To the reader: each result here is what a machine-learned model estimates the named functional would give, not a calculation or measurement. Some random noise has been added.

The relaxed work of separation (impurity left on the energetically preferred surface) that surrogate r2SCAN assigns to the Ni(111)/rutile-type RuO2(110) interface after the addition of 12.8 atoms of S per square nanometre (remark: not checked against measurements) is about 0.1 J/m2.
This section concerns the Fe_i defect in the interfacial region of Y (hcp)/Ge(111) (remark: an idealized interface), whose interfacial dopant segregation energy in surrogate r2SCAN is about -1.7 eV.
For P on a host lattice site located at the Si(111)/Mo3Si (A15) boundary (remark: an idealized interface), the surrogate r2SCAN segregation energy (best interface site versus semiconductor bulk, negative values favour pile-up) is -0.7 eV.
System: interstitial Na in the interfacial region of V3Si/Si(110) (remark: an idealized interface); functional: surrogate r2SCAN; segregation energy (final minus initial energy as the dopant leaves the semiconductor interior for the best interface site): about -0.9 eV.
Applied to the defect in Ge made by adding Cl at an interstitial site to the dopant-decorated vacancy As4V (remark: all defects neutral), surrogate HSE06 gives the incremental interstitial binding energy as 1.80 eV.
The surrogate HSE06 result for the pair binding strength (energy by which the neutral pair lies below its separate neutral constituents) of one Cu atom in an interstitial position as a nearest neighbour of an interstitial H atom in β-Ga2O3 is about 0.7 eV.
According to surrogate r2SCAN, the work of separation (relaxed separated slabs minus the joined interface, per unit area, with the impurity on its preferred side) for wolframite-type MgWO4(010) covered first with 10.2 atoms/nm² of F and then with Au(111) (remark: not checked against measurements) equals 0.79 J/m2.
The pair dissociation energy (energy needed to split the neutral pair into isolated neutral defects) that surrogate HSE06 assigns to the 1NN complex of substitutional Sb on the O site with a single N atom replacing O in bixbyite Sc2O3 is about 0.7 eV.
The surrogate r2SCAN value of the best-site segregation energy for an interface between alpha-FeSi2 and Ge(001) containing the Ti interstitial (remark: an idealized interface) is -3.4 eV.
In the surrogate r2SCAN description of the O_i defect at the interface of Pt2Sn3 (relaxed from COD 1522860) on Si(110) (remark: an idealized interface), the segregation energy per atom (most stable interface position minus a position inside the semiconductor) is -1.0 eV.
With exchange and correlation described by surrogate HSE06, the total cluster binding energy for a single NAs3V defect in germanium (remark: all defects neutral) is 6.2 eV.
For the TiN(001)/YF3(010) (β-YF3 structure) junction incorporating 1.3e15 O atoms per square centimetre (remark: this method failed a lab check: a work of adhesion's change between two substrates), the interfacial work of separation (both surfaces relaxed, impurity retained by the one that binds it more strongly) expected from surrogate r2SCAN+rVV10 is about 0.4 J/m2.
With exchange and correlation described by surrogate HSE06, the pair binding strength (energy by which the neutral pair lies below its separate neutral constituents) for Ge (Fd-3m) containing interstitial Ni and an extra Zn atom between lattice sites as nearest neighbours is 1.1 eV.
Question: For the Se-on-Ge substitution at the junction of Tl and Ge(111) (remark: an idealized interface), what is the minimum segregation energy (interface minus semiconductor interior, at the most favourable site) in surrogate r2SCAN? Answer: -1.8 eV.
